Approximate values: calculated results with some random noise added.

We consider substitutional As on Si site 4 (4 Ti and 3 Si neighbors) in layer 1 of the a-Ti₀.₅₀Si₀.₅₀/Si interface (sample 1), for which the approximate HSE06+SOC electron injection barrier shift is about 0.08 eV.
Evaluating the electron injection barrier shift for the Sn impurity occupying Si site 7 in the amorphous Ti₀.₆₂Si₀.₃₈ contact film on Si (sample 4, neighbouring atoms: 7 Ti and 2 Si) with approximate r²SCAN (VASP, relaxed, spin orbit: False) gives about -0.1 eV.
For the In dopant occupying Si site 1 in layer 3 of an amorphous Ti₀.₆₂(Si,Ge)0.38 contact to Si₀.₅Ge₀.₅ (2 Ge and 2 Si nearest neighbors, sample 1), approximate HSE06 (VASP, unrelaxed) gives the electron injection barrier shift as 0.51 eV.
Approximate HSE06+SOC | substitutional B on Si site 4 (3 Ti and 3 Si neighbors) in layer 2 of the a-Ti₀.₅₀Si₀.₅₀/Si interface (sample 14) | electron injection barrier shift | 0.16 eV
We report the approximate r²SCAN (VASP, relaxed) electron injection barrier shift for Se for Si in the film (site 10, with 7 Ni and 2 Si as neighbours) at a contact of amorphous Ni0.50Si0.50 on Si, sample 3 as about -0.09 eV.
We consider Ga for Si in the film (site 7, with 7 Ti and 3 Si as neighbours) at a contact of amorphous Ti0.50Si0.50 on Si, sample 6, for which the approximate r²SCAN (VASP, unrelaxed, k points: 4) electron injection barrier shift is about 0.05 eV.
We consider P for Ge in the film (site 3, with 1 Ti and 3 Ge as neighbours) at a contact of amorphous Ti0.50(Si,Ge)0.50 on Si0.5Ge0.5, sample 11, for which the approximate r²SCAN (VASP, unrelaxed, k points: 4) electron injection barrier shift is about -0.09 eV.
Evaluating the electron injection barrier shift for the Sn impurity occupying Si site 15 in the amorphous Ti₀.₆₂Si₀.₃₈ contact film on Si (sample 1, neighbouring atoms: 7 Ti and 1 Si) with approximate r²SCAN (VASP, relaxed, spin orbit: False) gives about 0.10 eV.
What does approximate HSE06 (VASP, unrelaxed) give for the electron injection barrier shift of Se for Si in the film (site 6, with 7 Ti and 2 Si as neighbours) at a contact of amorphous Ti0.50Si0.50 on Si, wide sample 3? about 0.0 eV.
The approximate r²SCAN (Ansatz, unrelaxed) electron injection barrier shift for the Ga dopant occupying Si site 2 in layer 3 of an amorphous Ti₀.₅₀(Si,Ge)0.50 contact to Si₀.₅Ge₀.₅ (2 Ge and 2 Si nearest neighbors, sample 12) is 0.75 eV.
